Output of a DFT surrogate for real and hypothetical materials:

| formula | functional | remark | electron barrier [eV] |
|---|---|---|---|
| α2-Ti₃Al(101̄0)/cubic ZrO₂(111) contact | ML-r2SCAN+rVV10 with HSE06 band edges | this method failed a lab check | 0.9 |
| tetragonal Hf₂Si(101)/hexagonal NaO(101̄0) contact, coincidence cell 2 | ML-r2SCAN+rVV10 with HSE06 band edges | this method failed a lab check | 1.0 |
| cubic ScAl₃(100)/cubic InAs(100) contact | ML-r2SCAN+rVV10 with HSE06 band edges | this method failed a lab check | -0.2 |
| hcp Lu(101̄1)/orthorhombic Rb₂ZnCl₄(001) contact | ML-r2SCAN+rVV10 with HSE06 band edges | this method failed a lab check | 0.5 |